Estimates, from a fitted model

# ML-estimated lattice constant c [Å]; ML-estimated bulk modulus [GPa]; ML-estimated Debye temperature θ_D [K]; ML-estimated melting point [kelvins]; ML-estimated heat of formation [eV/atom]
CsSnBaO3F (P-6m2) is 7.60 63 270 1486 -2.57
Lu0.1Yb0.9VO4 (I4_1/amd) is 6.34 144 420 2083 -3.15
Nd2GdO2 (I4/mmm) is 13.12 71 260 2012 -2.49
Tm4.28Ni2In1.72 (I4/mcm) is 6.32 75 230 1333 -0.55
RbEuTe2 (R-3m) is 20.63 25.2 140 1283 -1.53
Y2Si5Ni14 (I41/amd) is 6.94 173 420 1668 -0.58
Ba2YAl3O8 (P4/mmm) is 9.46 103 440 2059 -3.51
In3N6P2 (I4/mmm) is 12.21 149 460 1541 -0.33
Yb6Mn2Zn7O19 (P63/mmc) is 12.17 153 410 1916 -2.71
TbMgPb (P6/mmm) is 5.60 54 220 1500 -0.57
Ba3Ta2Cd0.98Ni0.02O9 (P-3m1) is 6.70 140 360 2161 -3.10
strontium gallium germanate (P321) is 6.44 103 430 1663 -2.47
Nd3Co3P7 (P6_3/m) is 6.84 118 420 1750 -1.09
SmSi2Pd2 (I4/mmm) is 10.04 135 330 1881 -0.94
EuFeSi (P4/nmm) is 7.24 47.8 270 1404 -0.50
PrIn2Si2 (I4/mmm) is 9.68 70 270 1172 -0.41
HoSn5Rh (P4/mmm) is 9.65 79 230 1229 -0.52
Sr4LiNb3O12 (P6_3mc) is 13.62 122 440 1846 -3.15
TiSn6O8 (P6_3mc) is 8.09 37.0 260 1079 -1.75
Sr10LiMgSb9 (P4_2/mnm) is 10.24 37.2 210 1509 -1.09
Na2Sr (P6_3/mmc) is 11.53 9.0 150 517 -0.01
CeAlC (I4_1md) is 9.64 101 400 1939 -0.52
Dy3CrNiS7 (P6_3) is 7.02 80 300 1632 -1.70
Ca2Mn2CuAs2S2 (I4/mmm) is 16.06 55 260 1445 -1.10
Ba3TbV2O9 (P63/mmc) is 12.31 83 350 2052 -3.19
SrNb7O9 (P4/mmm) is 10.32 207 520 2120 -2.45
LaCuAsO (P4/nmm) is 8.26 96 310 1756 -1.95
Y2Fe16.15Mn0.85N3.1 (R-3m) is 10.77 150 410 1555 -0.24
Ho2Ga9CoGe2 (P4/nmm) is 11.86 84 290 968 -0.42
Ce4InTbS9 (P4_12_12) is 11.72 72 280 1751 -2.14
LaOsOF (P4/nmm) is 9.80 133 280 1956 -2.70
EuMnP (P4/nmm) is 6.70 54 290 1580 -1.06